crystal & symmetry & system & method & remark & result \\
\hline
Ru2NiY4(0001) surface & R-3m & - & ML-DFT-r2SCAN & - & E_surf 1.0 J/m^2 \\
InSe & R-3m & lithium dopant on a selenium site (LiSe), under the most favorable growth conditions for the defect & ML-r2SCAN+rVV10 with HSE06 band edges & further charges may be stable & ΔHf (EF = E_VBM + Eg/2) 1.3 eV \\
Sn(101)/1L α-In2Se3 (octahedral In down) & - & - & ML-r2SCAN+rVV10 & - & unrelaxed W_sep 0.5 J/m^2 \\
InIrHo4 & P-3m1 & - & ML-DFT-r2SCAN & - & formation energy from the elements -0.6 eV per atom \\